Estimated by a model fitted to DFT

* wurtzite ZnO (space group P63mc), As_O-S_O complex: ML-predicted HSE06 (remark: shallow levels aren't counted) thermodynamic +1/0 level above the valence band 1.24 eV
* polar orthorhombic HfO2, +2 state of mobile interstitial Ag: ML-estimated r2SCAN kinetic barrier to long-range diffusion 1.71 eV
* Si, Se on interstitial sites in charge state +1, diamond-cubic: surrogate r2SCAN hopping barrier for long-range diffusion 1.52 eV
* α-Al2O3, Se substituting for O next to a missing Al atom: ML-predicted HSE06 (remark: shallow levels aren't counted) E(-1/-2) − E_VBM 3.03 eV
* CaF2 (space group Fm-3m), complex of a Ba atom occupying a Ca site and Zr substituting for Ca: estimated HSE06 binding energy (positive if they attract) (Ba_Ca(0) + Zr_Ca(+2) → Ba_Ca–Zr_Ca(+2)) 0.21 eV
* 4H-SiC, S_C substitutional defect paired with substitutional Fe on the Si site at nearest-neighbour distance: ML-estimated HSE06 binding energy, neutral complex from neutral partners 3.87 eV
* zinc-blende GaSb, interstitial Pd atom [0]: ML-estimated r2SCAN migration barrier 0.26 eV
* HfZrO4 (space group Pc), Ge on the Hf sublattice in the first coordination shell of the Se_O substitutional defect, an ordered alloy: estimated HSE06 (remark: shallow levels aren't counted) energy of the +4/+2 transition above the valence band top 1.37 eV